A fitted model's guesses for possibly hypothetical materials

compound  space group  case  functional  formation energy of a pair of neighbouring anti-site defects [eV]
Bi2Fr3Cl9  P-3m1  one bismuth and one francium atom with their lattice sites swapped, charge: 0  ML-r2SCAN+rVV10  3.1